| formula | space group | system | theory | remark | E_vac − E_VBM [eV] |
|---|---|---|---|---|---|
| AgHg₂GaS₄ | Pmn2₁ | (100)-oriented surface, from the bulk band edges | ML-r2SCAN meta-GGA | - | 5.95 |
| LiSCN | R3m | (011̄8)-oriented surface, from the bulk band edges | ML-r2SCAN meta-GGA | - | 5.96 |
| CsErMo₂O₈ | P2/c | (110)-oriented surface, from the bulk band edges | ML-r2SCAN meta-GGA | 4f levels left out | 7.55 |
| BaGe₂O₂N₂ | Pbcn | (110)-oriented surface, from the bulk band edges | ML-HSE06 hybrid DFT | - | 6.18 |
| Mg₂TiO₄ | P3̄m1 | (0001)-oriented surface, from the bulk band edges | ML-HSE06 hybrid DFT | - | 7.49 |
| TiBO3 | C2/c | (111) surface, from the bulk band edges | ML-r2SCAN+U | - | 4.85 |
| WO3 | Pc | (010) surface, from the bulk band edges | ML-HSE06 hybrid DFT | - | 9.48 |
| Na₃MoN₃ | Cc | (010)-oriented surface, from the bulk band edges | ML-HSE06 hybrid DFT | - | 3.25 |